Output of a DFT surrogate for known or invented materials.

[ML-r²SCAN+rVV10] amorphous Si72Cu28 oxynitride with 18% N (remark: a learned potential made the glass): energy of formation ΔEf = -2.25 eV per atom
[ML-r²SCAN+rVV10] amorphous Ta62Te20Ti9W9 oxide (remark: a learned potential made the glass): energy of formation ΔEf = -2.63 eV per atom
[ML-r²SCAN+rVV10] glassy In2O3-GeO2-Al2O3-SnO2 (molar ratio 45.1:40.6:5.3:9) (remark: a learned potential made the glass): energy of formation ΔEf = -1.87 eV per atom
[ML-r2SCAN] glassy Zr52Si29Ge19 (remark: a learned potential made the glass): energy of formation ΔEf = -0.63 eV per atom
[ML-r²SCAN+rVV10] glassy Si0.59B0.41O1.03N0.51 (remark: a learned potential made the glass): energy of formation ΔEf = -2.12 eV per atom
[ML-r²SCAN+rVV10] glassy Te85Sb9Ge6 (remark: a learned potential made the glass): energy of formation ΔEf = 0.09 eV per atom
[ML-r²SCAN+rVV10] amorphous In39La33Sn28 oxide (remark: a learned potential made the glass): energy of formation ΔEf = -2.41 eV per atom
[ML-r2SCAN] melt-quenched amorphous Ta68B21P11 (remark: a learned potential made the glass): energy of formation ΔEf = -0.30 eV per atom